InAsP (P fraction 0.5)/AlAsSb (Sb fraction 0.625) interface on a (001) Al₀.₆₈₇₅Ga₀.₃₁₂₅As substrate | ML-HSE06+SOC | estimated band gap E_g of AlAs₀.₃₇₅Sb₀.₆₂₅: 0.99 eV
Mn₇RaSi₄Ge₄P₄ (P3̄m1) | ML-r²SCAN | V/N: 17.2 Å3/atom
RbMoHAs2O9 (P21/c) | ML-r2SCAN+SOC | magnitude of the valence-band spin splitting: 0.00 meV
Ga₂Sr₃As₄ (Pnnm) | ML-r2SCAN+rVV10 | DOS effective mass m_d* of the conduction band: 0.203 m_0
Pt₂MoAl (P4/mmm) | ML-r²SCAN | imaginary part of the dielectric constant due to interband transitions at 5 eV: 9.1
RhMnBi₂O₈ (Cmmm) | ML-r²SCAN | slope of ln(magnetic moment) vs. ln(volume): 0.61
Eu8Ti7VO24 (Amm2) | ML-r²SCAN | lowest energy among non-FM spin configurations, referenced to FM: -3 meV per magnetic atom
Ti3C2N (Immm) | ML-r²SCAN | DOS at E_F: 0.246 per eV per atom
ScNaP₂O₇ (C2) | ML-r²SCAN | hydrostatic pressure coefficient of the energy gap: 50 meV/GPa
hexagonal zinc sulfide (0001)A [4H polytype] on a CaMg₂Sb₂(0001) substrate | ML-r2SCAN+rVV10 with HSE06 band edges | conduction band offset of ZnS with respect to CaMg₂Sb₂: 0.41 eV
AgPt₃Ca₄ (Pmm2) | ML-r²SCAN | DOS at E_F with SOC: 0.277 per eV per atom
In3O (R-3m) | ML-r2SCAN+rVV10 | E_coh: 3.32 eV per atom
LaCaO₃ (P1̄) | ML-r2SCAN+U | glass limit of κ_lat: 1.02 W m-1 K-1
In₂TiHfTe₄ (I4/mmm) | ML-r2SCAN+rVV10 | electronic density of states at the Fermi level N(E_F): 0.342 per eV per atom
Ta₂Te₂O (C2/m) | ML-HSE06 | estimated band gap with SOC: 0.00 eV
HfScSbPd2Ru (I4/mmm) | ML-r²SCAN | maximum magnetic moment on an individual atom: 0.299 μB